ML estimates for real and hypothetical materials (not simulated directly).

When the rhombohedral PtTe(0001)/monoclinic V₂O₅(001) contact is calculated with ML-r²SCAN+rVV10 with HSE06 band edges (remark: this method failed a lab check), the n-type Schottky barrier is 0.34 eV. When the bcc Cs(110)/cubic ZnAl₂O₄(100) contact is calculated with ML-r²SCAN+rVV10 with HSE06 band edges (remark: this method failed a lab check), the n-type Schottky barrier is 1.55 eV. When the orthorhombic PtSi(101)/tetragonal AlInP₂(100) [zincblende (110)] contact is calculated with ML-r²SCAN+rVV10 with HSE06 band edges (remark: this method failed a lab check), the n-type Schottky barrier is 1.13 eV. We ran ML-r²SCAN+rVV10 with HSE06 band edges on the TaN(101̄1) (P6̄m2)/cubic PbSe(100) contact (remark: this method failed a lab check) and found that its n-type Schottky barrier is -0.21 eV. When Fm-3m Al(110) on Pnma ScAlO3(110) is calculated with ML-r²SCAN+rVV10 with HSE06 band edges (remark: this method failed a lab check), the n-type Schottky barrier is 2.22 eV. When the tetragonal NbP(001)/cubic CsPbCl₃(100) contact is calculated with ML-r²SCAN+rVV10 with HSE06 band edges (remark: this method failed a lab check), the n-type Schottky barrier is 0.80 eV. When the 1T-PtTe₂(0001)/trigonal Ge₂Sb₂Te₅(0001) contact is calculated with ML-r²SCAN+rVV10 with HSE06 band edges (remark: this method failed a lab check), the n-type Schottky barrier is 0.09 eV. When the cubic TaN(100)/A-type Nd₂O₃(0001) contact is calculated with ML-r²SCAN+rVV10 with HSE06 band edges (remark: this method failed a lab check; 4f levels left out), the n-type Schottky barrier is 1.07 eV. We ran ML-r²SCAN+rVV10 with HSE06 band edges on Pbam Y4C5(010) on P63mc AlN(11-20) (remark: this method failed a lab check) and found that its n-type Schottky barrier is 2.45 eV. When Fm-3m GdSb(100) on P-3m1 Mg3Nb6O11(01-12) is calculated with ML-r²SCAN+rVV10 with HSE06 band edges (remark: this method failed a lab check; 4f levels left out), the n-type Schottky barrier is 0.57 eV. When the fcc Au(111)/CdSb-type ZnAs(100) contact is calculated with ML-r²SCAN+rVV10 with HSE06 band edges (remark: this method failed a lab check), the n-type Schottky barrier is 0.87 eV. We ran ML-r²SCAN+rVV10 with HSE06 band edges on the CsCl-type ThTe(111)/zinc-blende AlSb(100) contact (remark: this method failed a lab check) and found that its n-type Schottky barrier is 0.85 eV. When Im-3m Na(111) on F-43m CdTe(111)B, fit 2 is calculated with ML-r²SCAN+rVV10 with HSE06 band edges (remark: this method failed a lab check), the n-type Schottky barrier is 0.02 eV. We ran ML-r²SCAN+rVV10 with HSE06 band edges on the hexagonal LiPd(0001)/cubic GaSb(110) contact (remark: this method failed a lab check) and found that its n-type Schottky barrier is 0.48 eV. When P4/mmm FePt(001) on P63/mmc YCuO2(11-22) is calculated with ML-r²SCAN+rVV10 with HSE06 band edges (remark: this method failed a lab check), the n-type Schottky barrier is 1.83 eV. We ran ML-r²SCAN+rVV10 with HSE06 band edges on the cubic ZrRu(100)/cubic GaN(111)A contact (remark: this method failed a lab check) and found that its n-type Schottky barrier is 0.98 eV. We ran ML-r²SCAN+rVV10 with HSE06 band edges on Ccce AuSn4(010) on Pbca HfO2(010), fit 3 (remark: this method failed a lab check) and found that its n-type Schottky barrier is 1.55 eV. We ran ML-r²SCAN+rVV10 with HSE06 band edges on Cmcm LaRh(010) on R-3m KLuS2(0001) (remark: this method failed a lab check) and found that its n-type Schottky barrier is 1.62 eV. When the fcc Cu(100)/rock-salt MgO(100) contact is calculated with ML-r²SCAN+rVV10 with HSE06 band edges (remark: this method failed a lab check), the n-type Schottky barrier is 3.37 eV. We ran ML-r²SCAN+rVV10 with HSE06 band edges on the fluorite-type NiSi₂(110)/trirutile ZnSb₂O₆(100) contact (remark: this method failed a lab check) and found that its n-type Schottky barrier is -0.43 eV. When the orthorhombic CrB(010)/monoclinic YTaO₄(001) contact is calculated with ML-r²SCAN+rVV10 with HSE06 band edges (remark: this method failed a lab check), the n-type Schottky barrier is 1.61 eV. We ran ML-r²SCAN+rVV10 with HSE06 band edges on the cubic NiAl(110)/rhombohedral BiAlO₃(112̄0) contact (remark: this method failed a lab check) and found that its n-type Schottky barrier is 0.78 eV. We ran ML-r²SCAN+rVV10 with HSE06 band edges on the rhombohedral Y₂C(0001)/cubic CdF₂(110) contact, lattice match 3 (remark: this method failed a lab check) and found that its n-type Schottky barrier is -0.07 eV. We ran ML-r²SCAN+rVV10 with HSE06 band edges on the tetragonal WSi₂(001)/tetragonal Bi₂OS₂(001) contact (remark: this method failed a lab check) and found that its n-type Schottky barrier is -0.38 eV.